Surrogate-model predictions

1. Im-3m Ta(110) grown on I-42d CuInS₂(101): estimated r2SCAN+rVV10 (remark: this method failed a lab check: work of separation) work of separation per unit area 2.89 J m-2
2. Pm-3m Sc₃InN(100) grown on Fm-3m Ag(100): estimated r2SCAN+rVV10 work of separation per unit area 2.14 J m-2
3. Pnna GeAsSe(001) grown on Fm-3m SrSe(100): estimated r2SCAN+rVV10 work of separation per unit area 0.3 J m-2
4. Ama2 Sr2SnS4(100) on R-3m RbHoO2(10-14): estimated r2SCAN+rVV10 work of separation per unit area 0.66 J m-2
5. Pm-3n V3Ge(100) on Pm-3m NbO(100): estimated r2SCAN+rVV10 work of separation per unit area 3.79 J m-2
6. AgMg(110) on CaSnO3(001) (orthorhombic perovskite structure): estimated r2SCAN+rVV10 (remark: this method failed a lab check: a work of adhesion's change between two substrates) interface separation energy 1.8 J m-2
7. F-43m GaSb(111)B grown on P6₃mc CdSe(0001)A: estimated r2SCAN+rVV10 work of separation per unit area 1.39 J m-2
8. P2₁/m Bi₂In₄S₉(100) grown on Pm-3m SrTiO₃(100): estimated r2SCAN+rVV10 work of separation per unit area 0.52 J m-2
9. I4/mmm TiH₂(112) grown on R-3m PtCoO₂(01-12): estimated r2SCAN+rVV10 work of separation per unit area 2.5 J m-2
10. Im-3m Li(110) on R3c ZnSnO3(11-20): estimated r2SCAN+rVV10 (remark: this method failed a lab check: work of separation) work of separation per unit area 3.04 J m-2
11. Pbcn FeAl₃Si₂(001) grown on Fdd2 Sr₃P₄(100): estimated r2SCAN+rVV10 (remark: this method failed a lab check: work of separation) work of separation per unit area 1.83 J m-2
12. Pnma Pt₃Ge₂(001) grown on Pnma ZrPtGe(100): estimated r2SCAN+rVV10 work of separation per unit area 3.49 J m-2